formula  space group  theory  width of the hyperbolic region [eV]
monoclinic Y₂Ir₂Si  No. 15  ML-r²SCAN  0.000
tetragonal CuScZrIn  No. 129  ML-r²SCAN  0.000
tetragonal RuRh₆Pt  No. 123  ML-r²SCAN  0.000
monoclinic Rh₇Sn₃  No. 12  ML-r²SCAN  0.000